These calculated values have been blurred a little, so none is exact

InGaZnO4 (space group P2/m), nearest-neighbor pair of an oxygen interstitial and a Mg_Zn substitution, an ordered alloy
functional: approximate HSE06
binding energy (positive if they attract) (Mg_Zn(0) + O_i(+1) → Mg_Zn–O_i(+1)): -0.14 eV